A fitted model's guesses (not first-principles results):

Compound  Symmetry  System  Functional  Remark  ε(+/0) − Ev [eV]
monoclinic Sr₃ZnPtO₆  C2, No. 5  vacant O site  ML-DD-RSH-CAM  further charges may be stable  2.07
tetragonal MgGa₂SiN₄  I4̄2m, No. 121  vanadium on the Mg site  ML-HSE06 hybrid DFT  further charges may be stable  3.27
LaPS4  I41/acd  Cl on S's site  ML-HSE06 hybrid DFT  further charges may be stable  1.99
trigonal BaNbSbO₆  P3̄1c, No. 163  N on the O site  ML-HSE06 hybrid DFT  further charges may be stable  1.87
PdGeS3  C2/m  Cl on S's site  ML-r2SCAN+rVV10 with HSE06 band edges  further charges may be stable  1.81
triclinic Nd₄Eu₂Be₂CuS₁₁  P1̄, No. 2  antisite Be on the Cu sublattice  ML-r2SCAN with HSE06 band edges  further charges may be stable; 4f levels left out  1.39
orthorhombic SnGe₃O₈  Immm, No. 71  Ni on the Ge site  ML-r2SCAN with HSE06 band edges  further charges may be stable  0.41
MgO  -  Sc on the Mg site  ML-HSE06 hybrid DFT  further charges may be stable  6.16
monoclinic BeSiAsP  Cc, No. 9  O on the P site  ML-r2SCAN with HSE06 band edges  further charges may be stable  1.01
USnF6  P2/c  interstitial F  ML-HSE06 hybrid DFT  further charges may be stable  0.69
orthorhombic TiGeO₄  Cmmm, No. 65  Sb on the Ge site  ML-DD-RSH-CAM  further charges may be stable  3.57
rhombohedral SiC  R3m, No. 160  P on the C site  ML-HSE06 hybrid DFT  further charges may be stable  2.75
orthorhombic ZnSnP₁₄  Pnma, No. 62  O on the P site  ML-r2SCAN with HSE06 band edges  further charges may be stable  1.22
orthorhombic Te₂SeO₇  Pmn2₁, No. 31  Mn on the Te site  ML-DD-RSH-CAM  further charges may be stable  0.70
inverse spinel Zn₂SnO₄  P4₁22, No. 91  H at an interstitial site  ML-r2SCAN with HSE06 band edges  further charges may be stable  3.25
Mg2PN3  Cmc21  Al on Mg's site  ML-HSE06 hybrid DFT  further charges may be stable  4.51
monoclinic BiRuSe  P2₁/c, No. 14  F on the Se site  ML-r2SCAN with HSE06 band edges  further charges may be stable  0.51
orthorhombic LaAlO₃  Imma, No. 74  Al interstitial  ML-HSE06 hybrid DFT  further charges may be stable  5.02
chalcopyrite GaInAs₂  -  Zr on the In site  ML-r2SCAN with HSE06 band edges  further charges may be stable  0.80
MoSeS  P63mc  interstitial H  ML-DD-RSH-CAM  further charges may be stable  0.92
MgGeN2  Pna21  N vacancy  ML-HSE06 hybrid DFT  further charges may be stable  2.83
triclinic Ca₂(S₂O₅)(SO₃)  P1̄, No. 2  Bi on the O site  ML-r2SCAN with HSE06 band edges  further charges may be stable  2.48
monoclinic TlBa₂ReN₄  P2₁/m, No. 11  vacant N site  ML-HSE06 hybrid DFT  further charges may be stable  2.15
monoclinic Cd₂ZnTe₃  Cc, No. 9  In on the Cd site  ML-r2SCAN+rVV10 with HSE06 band edges  further charges may be stable  1.72